# Machine-learning estimates (not calculations)

According to ML-r2SCAN meta-GGA, a crystalline V3ReN4/HfO2 gate stack (remark: a learned potential made the glass) has a unrelaxed work of separation of 2.09 J/m².
At the ML-r2SCAN meta-GGA level, a crystalline Pb3Au/HfSiO4 gate stack (remark: a learned potential made the glass) shows a unrelaxed work of separation of 0.19 J/m².
At the ML-r2SCAN meta-GGA level, a Nb3Sr/SiO2 gate stack (remark: a learned potential made the glass) shows a unrelaxed work of separation of 2.32 J/m².
At the ML-r2SCAN meta-GGA level, a Mg3Fe/Al2O3 gate stack (remark: a learned potential made the glass) shows a unrelaxed work of separation of 1.51 J/m².
According to ML-r2SCAN meta-GGA, a BaTl/HfO2 gate stack (remark: a learned potential made the glass) has a unrelaxed work of separation of 2.03 J/m².
According to ML-r2SCAN meta-GGA, a W3Hf/HfO2 gate stack, interfacial oxygen 2 nm⁻² (remark: a learned potential made the glass) has a unrelaxed work of separation of 3.60 J/m².
At the ML-r2SCAN meta-GGA level, a crystalline Rh/ZrO2 gate stack, interfacial oxygen 4.5 nm⁻² (remark: a learned potential made the glass) shows a unrelaxed work of separation of 1.85 J/m².
According to ML-r2SCAN meta-GGA, a CoV/ZrO2 gate stack, interfacial oxygen 2 nm⁻² (remark: a learned potential made the glass) has a unrelaxed work of separation of 3.30 J/m².
At the ML-r2SCAN meta-GGA level, Lu3Pd on amorphous SiO2 (remark: a learned potential made the glass) shows a unrelaxed work of separation of 3.17 J/m².
According to ML-r2SCAN meta-GGA, a crystalline Os3WN4/ZrO2 gate stack (remark: a learned potential made the glass) has a unrelaxed work of separation of 1.97 J/m².
According to ML-r2SCAN meta-GGA, largely disordered CuHf on amorphous HfO2 with 4.5 O/nm² between them (remark: a learned potential made the glass) has a unrelaxed work of separation of 3.94 J/m².
At the ML-r2SCAN meta-GGA level, a Ga3Ag/HfO2 gate stack (remark: a learned potential made the glass) shows a unrelaxed work of separation of 0.72 J/m².
According to ML-r2SCAN meta-GGA, a La3Au/ZrO2 gate stack (remark: a learned potential made the glass) has a unrelaxed work of separation of 3.77 J/m².
At the ML-r2SCAN meta-GGA level, an Ag3Ru/HfO2 gate stack (remark: a learned potential made the glass) shows a unrelaxed work of separation of 0.60 J/m².
At the ML-r2SCAN meta-GGA level, a NiTi/ZrO2 gate stack, interfacial oxygen 4.5 nm⁻² (remark: a learned potential made the glass) shows a unrelaxed work of separation of 4.03 J/m².
According to ML-r2SCAN meta-GGA, a Zn3Co/HfSiO4 gate stack (remark: a learned potential made the glass) has a unrelaxed work of separation of 0.49 J/m².
According to ML-r2SCAN meta-GGA, a Sr3Ru/HfO2 gate stack, interfacial oxygen 2 nm⁻² (remark: a learned potential made the glass) has a unrelaxed work of separation of 2.72 J/m².
At the ML-r2SCAN meta-GGA level, a Ta3In/HfSiO4 gate stack (remark: a learned potential made the glass) shows a unrelaxed work of separation of 0.80 J/m².
According to ML-r2SCAN meta-GGA, a CdZn/ZrO2 gate stack (remark: a learned potential made the glass) has a unrelaxed work of separation of 0.60 J/m².
According to ML-r2SCAN meta-GGA, a crystalline Cu3Ru/ZrO2 gate stack, interfacial oxygen 4.5 nm⁻² (remark: a learned potential made the glass) has a unrelaxed work of separation of 2.35 J/m².
According to ML-r2SCAN meta-GGA, a crystalline RhW/HfSiO4 gate stack, interfacial oxygen 4.5 nm⁻² (remark: a learned potential made the glass) has a unrelaxed work of separation of 1.40 J/m².
According to ML-r2SCAN meta-GGA, a PtZr/Al2O3 gate stack, interfacial oxygen 7 nm⁻² (remark: a learned potential made the glass) has a unrelaxed work of separation of 3.18 J/m².
According to ML-r2SCAN meta-GGA, a ReTc/SiO2 gate stack (remark: a learned potential made the glass) has a unrelaxed work of separation of 1.42 J/m².
According to ML-r2SCAN meta-GGA, TiV on amorphous ZrO2 with 4.5 O/nm² between them (remark: a learned potential made the glass) has a unrelaxed work of separation of 3.98 J/m².